Estimated by a model fitted to DFT

Within estimated hybrid DFT (HSE06), a complex of substitutional sulfur on the oxygen site and a chromium interstitial in orthorhombic hafnium oxide HfO<sub>2</sub> (space group Pca2<sub>1</sub>, no. 29) (remark: shallow levels aren't counted) is found to have a trap level E<sub>t</sub> − E<sub>v</sub> (0/1-) of 5 eV.

Ga on O's site next to Ti on Al's site in α-Al2O3 (space group R-3c) was studied in ML-estimated hybrid DFT (HSE06) (remark: shallow levels aren't counted), where its trap depth E<sub>c</sub> − E<sub>t</sub> (1+/0) equals 4.79 eV.

Within surrogate hybrid DFT (HSE06), a complex of substitutional rhenium on the silicon site and a chlorine interstitial in 4H-SiC (remark: shallow levels aren't counted) is found to have a trap level E<sub>t</sub> − E<sub>v</sub> (2+/1+) of 1.25 eV.

A complex of substitutional gallium on the nitrogen site and substitutional sulfur on the nitrogen site in w-AlN was studied in ML-hybrid DFT (HSE06) (remark: shallow levels aren't counted), where its trap level E<sub>t</sub> − E<sub>v</sub> (4+/3+) equals 0.45 eV.

Interstitial Fe next to interstitial vanadium (V, which isn't a vacancy) in diamond cubic Si (space group Fd-3m) was studied in ML-predicted hybrid DFT (HSE06), where its binding energy (Fe<sub>i</sub><sup>0</sup> + vanadium<sub>i</sub><sup>1+</sup> → (Fe<sub>i</sub>–vanadium<sub>i</sub>)<sup>1+</sup>, energy released on pairing) equals 0.66 eV.

A vacancy of O next to interstitial F in monoclinic ZrO2 (space group P21/c) was studied in ML-estimated hybrid DFT (HSE06), where its binding energy (n-type limit, E<sub>F</sub> = E<sub>c</sub>, energy released on pairing) equals 0.51 eV.